Estimated by a model fitted to DFT

Crystal	Symmetry	System	Theory	Remark	Result
monoclinic hafnium dioxide	-	Cu–P defect pair (Cuᵢ–P(O))	ML-predicted HSE06	-	binding energy for Fermi level at the host's own trapped hole's level (positive = bound) -3.37 eV
zinc-blende carborundum	-	P–Mg defect pair (P(Si)–Mg(C))	surrogate HSE06	shallow levels aren't counted	(+1/0) charge transition level above the VBM 0.88 eV
α-aluminium oxide	-	Ni–N defect pair (Niᵢ–N(O))	ML-estimated HSE06	shallow levels aren't counted	(+3/+2) charge transition level below the CBM 7.46 eV
baddeleyite (zirconium oxide)	-	Ta–Nb defect pair (Ta(Zr)–Nb(Zr))	ML-HSE06	shallow levels aren't counted	(+1/0) charge transition level above the VBM 4.23 eV
diamond cubic elemental silicon	Fd-3m	Zr–Pd defect pair (Zr(Si)–Pd(Si))	estimated HSE06	shallow levels aren't counted	(+1/0) charge transition level below the CBM 0.8 eV
wurtzite GaN	P63mc	Cl on N's site next to interstitial N	surrogate HSE06	-	binding energy for E_F at the VBM (positive = bound) -2.81 eV
AlN	P63mc	Mo migration by the interstitial mechanism, wurtzite, charge 0	ML-predicted HSE06	-	migration barrier 2.32 eV